Values estimated by a neural network (not simulated directly)

Task: estimate the ML-r²SCAN+rVV10 result for SrCa2U2Cd3O12 [R3].
Answer: valence-band hole effective mass 2.6 m_e

Task: estimate the ML-r²SCAN with HSE06 band edges result for phosphorus on the magnesium site (PMg) in barium magnesium fluoride Ba2Mg7F18 [P-1, no. 2] (remark: further charges may be stable).
Answer: trap level Et − Ev (0/−1) 7.1 eV

Task: estimate the ML-DFT (r2SCAN) result for HfO2 covered by Ru3Rh (remark: a learned potential made the glass; this method failed a lab check).
Answer: Φm,eff 4.5 eV

Q: What does ML-hybrid DFT (HSE06) give for non-crystalline Mg0.16As0.26Te0.37Se0.21 (remark: a learned potential made the glass)?
A: The predicted E_gap (excl. tail states) is 1.8 eV.

Q: What does ML-r²SCAN+rVV10 give for Im-3m Li (100) grown on Pnma ZrGe (001) (remark: this method failed a lab check)?
A: The work per unit area to separate the interface into two free surfaces is 1.7 J/m².

Task: estimate the ML-r²SCAN+rVV10 result for melt-quenched amorphous Sn14.2W9.2Al8.2O68.4 (remark: a learned potential made the glass).
Answer: gravimetric density 5.8 g/cm³

Q: What does ML-DFT (r2SCAN) give for the silver iridium sulfide AgIrS5 [Fddd, no. 70] (remark: without LO-TO splitting)?
A: The highest-frequency Γ mode without LO–TO splitting is 475 cm^-1.

Q: What does ML-DFT (r2SCAN) give for Ca3Ta on amorphous HfSiO4 with 4.5 O/nm² between them (remark: a learned potential made the glass)?
A: The work of separation W_sep without relaxation is 2.5 J/m².

Q: What does ML-r²SCAN with HSE06 band edges give for the ScCo2/6H-SiC (000-1) interface (remark: this method failed a lab check)?
A: The n-type Schottky barrier height is 1.1 eV.

Q: What does ML-r²SCAN+rVV10 with HSE06 band edges give for monolayer MoSi2N4/Hf (0001) (remark: this method failed a lab check)?
A: The n-type Schottky barrier height is 0.1 eV.

Task: estimate the ML-DFT (r2SCAN) result for the strontium tungsten oxide Sr2WO5 [Pnma, no. 62].
Answer: electron effective mass m* 1.7 m_e

Task: estimate the ML-DFT (r2SCAN) result for KRbPb4I2Br8 [I-42m].
Answer: electronic part of the relative permittivity (εel) 4.5